Rough figures, taken from calculations and perturbed at random

Q: What does approximate HSE06 give for the C_Al-Ga_Al complex in α-Al2O3 (remark: C_Al–Ga_Al(-4) has rearranged away from the named sites; the host may rearrange around C_Al–Ga_Al(-4); C_Al–Ga_Al(-4) may not be converged; the host may rearrange around C_Al(-3))?
A: The energy lowering upon pairing, C_Al(-3) + Ga_Al(-1) → C_Al–Ga_Al(-4) is 2.35 eV.

Q: What does approximate HSE06 give for interstitially diffusing Ta carrying total charge +2 in Y2O3 (space group Ia-3) (bixbyite, unpaired electrons: 3) (remark: If the spin changes on the way, to 1 unpaired electrons, the barrier in r2SCAN could be as low as 2.12 eV; If the spin changes on the way, to 1 unpaired electrons, the barrier in HSE06 could be as low as 2.26 eV)?
A: The hopping barrier for long-range diffusion (in all three dimensions) is 2.82 eV.

Q: What does approximate HSE06 give for Pd_i [0] in Si (diamond-cubic)?
A: The rate-limiting migration barrier (in all three dimensions) is 0.07 eV.

Q: What does approximate HSE06 give for F on O's site next to Ge on La's site in hexagonal La2O3?
A: The +2/0 ionization level above the VBM is 3.23 eV.

Q: What does approximate HSE06 give for a B atom occupying a Si site next to a vacant Ge site in zinc-blende SiGe (an ordered alloy) (remark: B_Si–v_Ge(-2) can rearrange into a lower defect; B_Si(-1) can rearrange into a lower defect; v_Ge(-1) can rearrange into a lower defect)?
A: The complex binding energy, B_Si(-1) + v_Ge(-1) → B_Si–v_Ge(-2) is -0.45 eV.

Task: estimate the approximate HSE06 result for a single Ti atom replacing Hf and one C atom in place of a host O atom on neighbouring sites in HfZrO4 (space group Pc) (an ordered alloy).
Answer: ε(+2/-2) above the valence band maximum 3.22 eV

Task: estimate the approximate HSE06 result for Ti on Mg's site next to a vacancy of Mg in periclase (MgO).
Answer: complex binding energy for total charge +2 0.34 eV

Task: estimate the approximate HSE06 result for O replacing a N atom beside B replacing a Si atom in orthorhombic Si2N2O.
Answer: fixed-charge binding energy (q = +1) 0.87 eV